compound	symmetry	functional	static εr
CsLiSO3·2H2O	Cm	ML-r2SCAN	6.14